## WRh3 deposited on ZnO(10-10)
ML-r2SCAN results
areal energy density of the interface: 2.07 J/m2

## YCu2 on GaP(001)
ML-r2SCAN results
areal energy density of the interface: -0.95 J/m2

## TiFe2Ga deposited on SiGe(100)
ML-r2SCAN results
areal energy density of the interface: 0.80 J/m2

## CuS2 deposited on Si(100), with Ge segregation
ML-r2SCAN results
areal energy density of the interface: -0.18 J/m2

## NiB deposited on GaSb(110)
ML-r2SCAN results
areal energy density of the interface: 0.70 J/m2

## LaRh2 deposited on AlN(0001)
ML-r2SCAN results
areal energy density of the interface: 1.65 J/m2

## ReO3 on CdZnTe2(001)
ML-r2SCAN results
areal energy density of the interface: -0.39 J/m2

## Ca5Au2 deposited on Si(111), with Mg segregation
ML-r2SCAN results
areal energy density of the interface: 0.00 J/m2

## Ta2Co deposited on AlSb(001)
ML-r2SCAN results
areal energy density of the interface: 0.88 J/m2

## Ti2Pd on AlGaAs2(001)
ML-r2SCAN results
areal energy density of the interface: 0.29 J/m2

## In on c-BN(110)
ML-r2SCAN results
areal energy density of the interface: 3.32 J/m2

## HfAl3 deposited on 4H-SiC(000-1)
ML-r2SCAN results
areal energy density of the interface: 1.80 J/m2

## VPt2 deposited on GaN(0001)
ML-r2SCAN results
areal energy density of the interface: 1.68 J/m2

## W deposited on AlSb(110)
ML-r2SCAN results
areal energy density of the interface: 1.75 J/m2

## Ni2Ge deposited on Si(111), with Se segregation
ML-r2SCAN results
areal energy density of the interface: 0.18 J/m2

## Pt2Si deposited on ZnTe(001)
ML-r2SCAN results
areal energy density of the interface: 1.00 J/m2

## CaBi2 deposited on AlN(000-1)
ML-r2SCAN results
areal energy density of the interface: 1.25 J/m2

## Ti2AlC deposited on AlGaN2(0001)
ML-r2SCAN results
areal energy density of the interface: -1.95 J/m2

## TaSi2 on AlAs(001)
ML-r2SCAN results
areal energy density of the interface: 1.81 J/m2

## ErAs deposited on β-Ga2O3(010)
ML-r2SCAN results
areal energy density of the interface: -0.56 J/m2

## Co2P deposited on InGaAs2(110)
ML-r2SCAN results
areal energy density of the interface: 1.26 J/m2

## PtGe2 deposited on GaP(100)
ML-r2SCAN results
areal energy density of the interface: 0.82 J/m2

## Au3Zn deposited on Ge(110)
ML-r2SCAN results
areal energy density of the interface: 0.58 J/m2

## YRh on ZnS(110)
ML-r2SCAN results
areal energy density of the interface: -0.87 J/m2

## Hf2Ni deposited on InGaAs2(110)
ML-r2SCAN results
areal energy density of the interface: -0.06 J/m2

## VB2 deposited on ZnO(0001)
ML-r2SCAN results
areal energy density of the interface: 0.23 J/m2

## Au2Ga deposited on AlGaAs2(110)
ML-r2SCAN results
areal energy density of the interface: 0.53 J/m2

## Ti3SiC2 deposited on BP(001)
ML-r2SCAN results
areal energy density of the interface: -0.27 J/m2

## V3Ir deposited on β-Ga2O3(010)
ML-r2SCAN results
areal energy density of the interface: 1.34 J/m2

## ScSi deposited on CdTe(001)
ML-r2SCAN results
areal energy density of the interface: -0.02 J/m2

## ZrZn2 deposited on Si(110)
ML-r2SCAN results
areal energy density of the interface: 0.28 J/m2

## VP deposited on Cd2SeTe(001)
ML-r2SCAN results
areal energy density of the interface: 1.29 J/m2